Rough figures, taken from calculations and perturbed at random

- 4H-SiC (P63mc), N on the C site paired with a H_i interstitial: approximate HSE06 charge-neutral pair binding energy 2.88 eV